Estimated by a model fitted to DFT

P63/mmc Re(10-10) on P213 CoSi(110) by ML-r2SCAN+rVV10 → interfacial work of separation 4.22 J/m²
Mo<sub>2</sub>N(001)/ScAl<sub>3</sub>(111) interface by ML-r2SCAN+rVV10 → interfacial work of separation 2.92 J/m²
Nb<sub>2</sub>GaC(0001)/tetragonal MoO<sub>2</sub>(100) interface by ML-r2SCAN+rVV10 → interfacial work of separation 3.53 J/m²
CaCN<sub>2</sub>(01-12)/Ag<sub>2</sub>MoO<sub>4</sub>(110) interface by ML-r2SCAN+rVV10 → interfacial work of separation 0.93 J/m²
CsF(110)/TiO<sub>2</sub>(101) [I4<sub>1</sub>/amd] interface by ML-r2SCAN+rVV10 → interfacial work of separation 0.84 J/m²
Rh(001) on a cubic perovskite-type SrMoO<sub>3</sub>(110) substrate by ML-r2SCAN+rVV10 (remark: this method has passed no lab check, and failed one on pairs that react) → interfacial work of separation 2.59 J/m²
Co<sub>2</sub>FeSi(100)/NaCl(100) interface by ML-r2SCAN+rVV10 (remark: this method failed a lab check: work of separation) → interfacial work of separation 1.01 J/m²
CuAu(001)/BiNbO<sub>4</sub>(010) interface by ML-r2SCAN+rVV10 (remark: this method failed a lab check: work of separation) → interfacial work of separation 1.23 J/m²
WSi<sub>2</sub>(101)/SnSb<sub>2</sub>Te<sub>4</sub>(0001) interface by ML-r2SCAN+rVV10 (remark: this method failed a lab check: work of separation) → interfacial work of separation 0.67 J/m²
MnIr(112)/CuGaSe<sub>2</sub>(110) interface by ML-r2SCAN+rVV10 (remark: this method failed a lab check: work of separation) → interfacial work of separation 2.14 J/m²
OsSi(110)/MgV<sub>2</sub>O<sub>6</sub>(001) interface by ML-r2SCAN+rVV10 → interfacial work of separation 1.37 J/m²
Au(111) on Ta-ended Ta2B(001) (CuAl2 structure) by ML-r2SCAN+rVV10 (remark: this method has passed no lab check, and failed one on pairs that react) → interfacial work of separation 4.06 J/m²
Nb<sub>4</sub>O<sub>5</sub>(201)/Ca<sub>3</sub>GeO(110) interface by ML-r2SCAN+rVV10 (remark: this method failed a lab check: work of separation) → interfacial work of separation 2.01 J/m²
Ce(001) on a cubic perovskite-type KMgF<sub>3</sub>(110) substrate by ML-r2SCAN+rVV10 (remark: this method failed a lab check: a work of adhesion's change between two substrates) → interfacial work of separation 0.94 J/m²
Ru(0001) on MoB2(01−12) (rhombohedral MoB2 structure) by ML-r2SCAN+rVV10 (remark: this method has passed no lab check, and failed one on pairs that react) → interfacial work of separation 4.31 J/m²
Fm-3m Pd(111) on P6/mmm ScB2(11-20) by ML-r2SCAN+rVV10 → interfacial work of separation 4.72 J/m²
HoMg(110)/YbIn(110) interface by ML-r2SCAN+rVV10 → interfacial work of separation 2.14 J/m²
HoTl(110)/Nb<sub>2</sub>C(201) interface by ML-r2SCAN+rVV10 → interfacial work of separation 3.12 J/m²
NdB<sub>6</sub>(111)/Ba<sub>3</sub>V<sub>2</sub>O<sub>8</sub>(0001) interface by ML-r2SCAN+rVV10 (remark: this method failed a lab check: work of separation) → interfacial work of separation 0.73 J/m²
I4/m Ti4O5(001) on Fm-3m NaBr(100) by ML-r2SCAN+rVV10 (remark: this method failed a lab check: work of separation) → interfacial work of separation 0.6 J/m²
P63/mmc Ti(10-11) on P6/mmm YSi2(11-20) by ML-r2SCAN+rVV10 → interfacial work of separation 3.1 J/m²
P63/mmc Tm(0001) on Fm-3m Mg2Ge(110) by ML-r2SCAN+rVV10 (remark: this method failed a lab check: work of separation) → interfacial work of separation 2.06 J/m²
WB(001)/Co<sub>2</sub>MnSn(111) interface by ML-r2SCAN+rVV10 → interfacial work of separation 4.68 J/m²
SrTl(110)/Fe<sub>3</sub>Al(111) interface by ML-r2SCAN+rVV10 → interfacial work of separation 1.91 J/m²
Pnma NiSi(001) on P4/nmm ZrS(001) by ML-r2SCAN+rVV10 → interfacial work of separation 1.19 J/m²
In(001)/Co<sub>2</sub>B(211) interface by ML-r2SCAN+rVV10 → interfacial work of separation 2.38 J/m²
HfB<sub>2</sub>(10-11)/YbIn(110) interface by ML-r2SCAN+rVV10 → interfacial work of separation 2.47 J/m²
AlInAs<sub>2</sub>(001) [zincblende (100)]/SrHfO<sub>3</sub>(101) interface by ML-r2SCAN+rVV10 → interfacial work of separation 1.16 J/m²
hexagonal BN(0001)/BaAu<sub>2</sub>P<sub>4</sub>(011) interface by ML-r2SCAN+rVV10 → interfacial work of separation 0.33 J/m²
Mo<sub>3</sub>Ga(110)/PdGa(110) interface by ML-r2SCAN+rVV10 → interfacial work of separation 4.62 J/m²
TmMg(100)/Mg(10-10) interface by ML-r2SCAN+rVV10 → interfacial work of separation 1.72 J/m²
LaPb<sub>3</sub>(100)/Ag(111) interface by ML-r2SCAN+rVV10 → interfacial work of separation 1.6 J/m²